Surrogate-model predictions for known or invented materials.

With an ML model of a dielectric-dependent hybrid + SOC, we obtain for the KTaO3/KSbxP1−xO3 (x = 0.75) heterojunction (substrate: PbHf0.25Ti0.75O3(001)) (remark: this method failed a lab check) a band offset VBM(KTaO3) − VBM(KSb0.75P0.25O3) of 0.12 eV.
Calculations on the LaInO3/LaInxY1−xO3 (x = 0.25) heterojunction (substrate: LaScO3(001)) with an ML model of a dielectric-dependent hybrid + SOC (remark: this method failed a lab check) yield a band offset VBM(LaInO3) − VBM(LaIn0.25Y0.75O3) of 0.25 eV.
With an ML model of a dielectric-dependent hybrid + SOC, we obtain for the NaNbO3/KTaO3 heterojunction (substrate: LaAl0.75Lu0.25O3(001)) (remark: this method failed a lab check) a band offset VBM(NaNbO3) − VBM(KTaO3) of 0.09 eV.
With an ML model of a dielectric-dependent hybrid + SOC, we obtain for the SrHfO3/LaScO3 heterojunction (substrate: CaHfO3(001)) (remark: this method failed a lab check) a band offset VBM(SrHfO3) − VBM(LaScO3) of -0.56 eV.
Calculations on the BiGaxSc1−xO3 (x = 0.75)/BaZrO3 heterojunction (substrate: SrGeO3(001)) with an ML model of a dielectric-dependent hybrid + SOC (remark: this method failed a lab check) yield a band offset VBM(BiGa0.75Sc0.25O3) − VBM(BaZrO3) of 1.28 eV.
Calculations on the Sr0.5Pb0.5Sn0.75Ti0.25O3/LaScO3 heterojunction (substrate: Ca0.5Pb0.5ZrO3(001)) with an ML model of a dielectric-dependent hybrid + SOC (remark: this method failed a lab check) yield a band offset VBM(Sr0.5Pb0.5Sn0.75Ti0.25O3) − VBM(LaScO3) of 0.59 eV.
With an ML model of a dielectric-dependent hybrid + SOC, we obtain for the β-Al1.25In0.25Ga0.5O3/β-Al0.5In0.25Ga1.25O3 heterojunction (substrate: β-Al1.5In0.5O3(001)) (remark: this method failed a lab check) a band offset VBM(β-Al1.25In0.25Ga0.5O3) − VBM(β-Al0.5In0.25Ga1.25O3) of -0.29 eV.
Calculations on the Ba0.5Ca0.5Hf0.25Sn0.75O3/Ba0.5Sr0.5Zr0.25Ti0.75O3 heterojunction (substrate: SrTiO3(001)) with an ML model of a dielectric-dependent hybrid + SOC (remark: this method failed a lab check) yield a band offset VBM(Ba0.5Ca0.5Hf0.25Sn0.75O3) − VBM(Ba0.5Sr0.5Zr0.25Ti0.75O3) of -0.76 eV.
Calculations on the KxNa1−xSbO3 (x = 0.5)/Ba0.5Sr0.5Zr0.75Sn0.25O3 heterojunction (substrate: SrHf0.75Ti0.25O3(001)) with an ML model of a dielectric-dependent hybrid + SOC (remark: this method failed a lab check) yield a band offset VBM(K0.5Na0.5SbO3) − VBM(Ba0.5Sr0.5Zr0.75Sn0.25O3) of 0.04 eV.
With an ML model of a dielectric-dependent hybrid + SOC, we obtain for the β-(AlxGa1−x)2O3 (x = 0.625)/β-Ga2O3 heterojunction (substrate: β-Al1.25In0.5Ga0.25O3(010)) (remark: this method failed a lab check) a band offset VBM(β-Al1.25Ga0.75O3) − VBM(β-Ga2O3) of -0.08 eV.
With an ML model of a dielectric-dependent hybrid + SOC, we obtain for NaSbO3/SrSnO3 on LSAT(001) (remark: this method failed a lab check) a band offset VBM(NaSbO3) − VBM(SrSnO3) of -0.21 eV.
With an ML model of a dielectric-dependent hybrid + SOC, we obtain for the β-Al0.5In0.25Ga1.25O3/β-(AlxGa1−x)2O3 (x = 0.625) heterojunction (substrate: β-Ga2O3(001)) (remark: this method failed a lab check) a band offset VBM(β-Al0.5In0.25Ga1.25O3) − VBM(β-Al1.25Ga0.75O3) of 0.25 eV.
Calculations on the β-Al0.25In0.5Ga1.25O3/β-(InxGa1−x)2O3 (x = 0.125) heterojunction (substrate: β-AlIn0.25Ga0.75O3(−201)) with an ML model of a dielectric-dependent hybrid + SOC (remark: this method failed a lab check) yield a band offset VBM(β-Al0.25In0.5Ga1.25O3) − VBM(β-In0.25Ga1.75O3) of 0.24 eV.
With an ML model of a dielectric-dependent hybrid + SOC, we obtain for β-Al1.5In0.25Ga0.25O3/β-Al1.25In0.25Ga0.5O3 on β-In0.25Ga1.75O3(001) (remark: this method failed a lab check) a band offset VBM(β-Al1.5In0.25Ga0.25O3) − VBM(β-Al1.25In0.25Ga0.5O3) of -0.07 eV.
With an ML model of a dielectric-dependent hybrid + SOC, we obtain for KSbO3/LaGaO3 on GdScO3(001) (remark: this method failed a lab check) a band offset VBM(KSbO3) − VBM(LaGaO3) of -0.36 eV.
Calculations on Sr0.5Ca0.5TiO3/NaSbO3 on CaTiO3(001) with an ML model of a dielectric-dependent hybrid + SOC (remark: this method failed a lab check) yield a band offset VBM(Sr0.5Ca0.5TiO3) − VBM(NaSbO3) of 1.22 eV.
With an ML model of a dielectric-dependent hybrid + SOC, we obtain for the PbZrxTi1−xO3 (x = 0.75)/NaSbO3 heterojunction (substrate: Ba0.5Pb0.5Hf0.75Sn0.25O3(001)) (remark: this method failed a lab check) a band offset VBM(PbZr0.75Ti0.25O3) − VBM(NaSbO3) of 1.19 eV.
Calculations on β-AlGaO3/β-Al1.5Ga0.5O3 on β-Ga2O3(010) with an ML model of a dielectric-dependent hybrid + SOC (remark: this method failed a lab check) yield a band offset VBM(β-AlGaO3) − VBM(β-Al1.5Ga0.5O3) of 0.13 eV.
With an ML model of a dielectric-dependent hybrid + SOC, we obtain for SrGeO3/SrSn0.5Ti0.5O3 on Ba0.5Pb0.5TiO3(001) (remark: this method failed a lab check) a band offset VBM(SrGeO3) − VBM(SrSn0.5Ti0.5O3) of 0.40 eV.
Calculations on the β-AlInxGa1−xO3 (x = 0.25)/β-AlGaO3 heterojunction (substrate: β-Ga2O3(010)) with an ML model of a dielectric-dependent hybrid + SOC (remark: this method failed a lab check) yield a band offset VBM(β-AlIn0.25Ga0.75O3) − VBM(β-AlGaO3) of -0.08 eV.
With an ML model of a dielectric-dependent hybrid + SOC, we obtain for the KNbO3/KNbxSb1−xO3 (x = 0.25) heterojunction (substrate: Sr0.5Pb0.5Sn0.25Ti0.75O3(001)) (remark: this method failed a lab check) a band offset VBM(KNbO3) − VBM(KNb0.25Sb0.75O3) of 0.44 eV.
With an ML model of a dielectric-dependent hybrid + SOC, we obtain for the PbTiO3/LaAlO3 heterojunction (substrate: SrTiO3(001)) (remark: this method failed a lab check) a band offset VBM(PbTiO3) − VBM(LaAlO3) of 1.17 eV.
Calculations on the LaScO3/LaxY1−xScO3 (x = 0.5) heterojunction (substrate: SrTiO3(001)) with an ML model of a dielectric-dependent hybrid + SOC (remark: this method failed a lab check) yield a band offset VBM(LaScO3) − VBM(La0.5Y0.5ScO3) of 0.01 eV.
With an ML model of a dielectric-dependent hybrid + SOC, we obtain for the β-(AlxGa1−x)2O3 (x = 0.625)/β-(AlxGa1−x)2O3 (x = 0.75) heterojunction (substrate: β-Ga2O3(010)) (remark: this method failed a lab check) a band offset VBM(β-Al1.25Ga0.75O3) − VBM(β-Al1.5Ga0.5O3) of 0.07 eV.